Q: What does ML-r²SCAN give for amorphous V55Si32Sr13 oxynitride with 20% N (remark: a learned potential made the glass)?
A: The ΔE_form is -2.45 eV per atom.

Task: estimate the ML-r²SCAN result for melt-quenched amorphous Mg18.4Si14.3La4.5Al3.7O59.2 (remark: a learned potential made the glass).
Answer: ΔE_form -3.06 eV per atom

Task: estimate the ML-r²SCAN result for melt-quenched amorphous Si24.7Sc11.3Sr4.5O36.9N22.6 (remark: a learned potential made the glass).
Answer: ΔE_form -2.43 eV per atom

Task: estimate the ML-r²SCAN result for amorphous Sb71Sc29 oxide (remark: a learned potential made the glass).
Answer: ΔE_form -2.23 eV per atom

Task: estimate the ML-r²SCAN result for a-Si0.66Al0.28Sc0.06O1.54N0.19 (remark: a learned potential made the glass).
Answer: ΔE_form -2.76 eV per atom

Task: estimate the ML-r²SCAN result for melt-quenched amorphous Al23Si15.3O54.9N6.8 (remark: a learned potential made the glass).
Answer: ΔE_form -2.79 eV per atom

Task: estimate the ML-r²SCAN result for melt-quenched amorphous Si18.1Ta11.7Y1.9O68.3 (remark: a learned potential made the glass).
Answer: ΔE_form -2.98 eV per atom

Q: What does ML-r²SCAN give for amorphous Sb69Sc22Y9 oxide (remark: a learned potential made the glass)?
A: The ΔE_form is -2.28 eV per atom.